Learned estimates of DFT results for possibly hypothetical materials.

Compound	Space group	System	Theory	Remark	Result
Ba4P2Se	Fd-3m	at 300 K	ML-r²SCAN+rVV10	-	isotopically pure κph 2.2 W/m·K
PdTi2Se6	No. 12	-	ML-r²SCAN+rVV10	-	predicted band gap 0.0 eV
Mg2TeSe	No. 156	Br substituting for Se	ML-r²SCAN+rVV10 with HSE06 band edges	further charges may be stable	(+/0) level relative to the valence band maximum 2.7 eV
Hg2Cd3Se5	No. 36	-	ML-r²SCAN+rVV10	-	hole effective mass 0.9 m₀
amorphous ZrHfOxNy (Zr:Hf = 61:39, O:N = 86:14)	-	-	ML-r²SCAN	a learned potential made the glass	low-frequency dielectric constant 24
Ba2Pt3O8	No. 166	(0001) facet	ML-r²SCAN	-	VBM depth below vacuum 1.6 eV
amorphous Ge0.49Si0.51	-	-	ML-r²SCAN+rVV10	a learned potential made the glass	ρ 4.5 g/cm³
YbNiSi2	Cmcm	-	ML-r²SCAN	-	bare plasma frequency ωpl 4.1 eV
Nb3In on InAlAs2(001)	-	-	ML-r²SCAN with HSE06 band edges	this method failed a lab check	Schottky barrier height for electrons 0.5 eV
BaCaPd4Si4	No. 69	-	ML-r²SCAN	-	bare plasma frequency ωpl 4.1 eV
Hf4RhAg	No. 123	(103) facet	ML-r²SCAN	-	WF 4.1 eV
Sr9Zn2HgTe12	No. 4	Li substituting for Sr	ML-r²SCAN+rVV10 with HSE06 band edges	further charges may be stable	(+/0) level relative to the valence band maximum 0.2 eV